Properties predicted by machine learning for real and hypothetical materials (not calculations).

With ML-DFT-r2SCAN, we obtain for Mg31Al2In9CuRh [F-43m] an elastic stiffness constant C11 of 76 GPa.
With ML-DFT-r2SCAN, we obtain for Ag5Sc7 [P63/mmc] a reflectivity at 633 nm of 55.3 %.